Approximate values from a learned model for known or invented materials.

1. ordered Cs₀.₇₅K₀.₂₅NaAgCl₃ [P2₁/c]: ML-r2SCAN+rVV10 estimated band-gap energy 3.09 eV
2. Sr₂Sc₂CuAgS₆ [C2/m]: ML-r²SCAN bulk modulus B0 66 GPa
3. amorphous Sb17Ge16Te67: ML-r2SCAN with HSE06's shift (remark: a learned potential made the glass; this method failed a lab check) estimated Tauc gap energy ET 0.54 eV
4. Li₂BaTe₂ [Pnma]: ML-r²SCAN effective mass of a hole (m*h) 0.72 m_e
5. monolayer SnO/V (100) interface: ML-r2SCAN+rVV10 unrelaxed work of separation W_sep 2.74 J/m^2
6. CsC9 [C2/m]: ML-r²SCAN intrinsic resistivity at 300 K 11.4 micro-ohm cm
7. crystalline Hf in contact with a-HfSiO₄: ML-r²SCAN (remark: a learned potential made the glass; this method failed a lab check) effective work function (EWF) 3.88 eV
8. amorphous Ga68Zn20Pd12 oxide: ML-r2SCAN+rVV10 (remark: a learned potential made the glass) material density 5.37 g/cm^3